compound	symmetry	case	theory	result
ordered AlAs0.5P0.5(102)	I-42d	-	ML-RPBE	H adsorption energy (RPBE) 0.53 eV
Cs3 Mo15 Se19(10-1)	P2_1/m	-	an ML model of the study of adsorption in HSE06+D4 (starting from r2SCAN's structures)	E_ads(H) from HSE06+D4 0.12 eV
Ti6GaSb	Pm-3	(111) surface	ML-RPBE	RPBE Ead(CO) -2.94 eV
Al2 Nb1 V2(010)	C2/m	-	ML-RPBE	RPBE Ead(CO) -2.22 eV
ScNi3Si2	P6/mmm	(20-21) surface	ML-RPBE	N adsorption energy (RPBE) -0.88 eV
Br1 H1 Mg1 O1(01-2)	P-1	-	ML-r²SCAN	r2SCAN Ead(CH3) 1.74 eV
Nb6GaAs	Pm-3	(211) surface	ML-RPBE	N adsorption energy (RPBE) -2.26 eV
MnPd5Hf	P4/mmm	(201) surface	ML-r²SCAN	DFT-r2SCAN adsorption energy of atomic oxygen -0.61 eV
Au1 Co2 Zr2(100)	P4/mbm	-	ML-RPBE	H adsorption energy (RPBE) -0.68 eV
Bi3 La13(110)	Fd-3m	-	ML-r²SCAN	r2SCAN Ead(OOH) 1.18 eV
C4 Cr4 Y1(001)	I4/m	-	ML-r²SCAN	r2SCAN Ead(NH3) -1.21 eV
Co2 Fe2 In1(0001)	R-3m	-	ML-RPBE	H adsorption energy (RPBE) -0.21 eV
Cr1 Ti2(101)	Immm	-	ML-RPBE	H adsorption energy (RPBE) -0.92 eV
BaAl2S4 (barium thioaluminate)	Fd-3m	(100) surface	ML-RPBE	RPBE Ead(OH) 0.53 eV
GeHf4N3	P63/mmc	(0001) surface	ML-RPBE	H adsorption energy (RPBE) -1.15 eV
O16 Si3 Ta4(310)	I-43m	-	ML-RPBE	RPBE Ead(CO) -0.75 eV